Surrogate-model predictions

1. HfO2 (Pca21), N migration by the interstitial mechanism, polar orthorhombic, charge +3: ML-HSE migration barrier 1.01 eV
2. rutile titanium dioxide, migration of the Fe interstitial, q = +4: ML-estimated HSE migration barrier 1.47 eV
3. zincblende boron arsenide, diffusion of the Na_B-V_B complex, q = +1: estimated HSE migration barrier 3.63 eV
4. Si (Fd-3m), Ta migration by the interstitial mechanism, diamond-cubic, charge +2: surrogate r²SCAN migration barrier 2.35 eV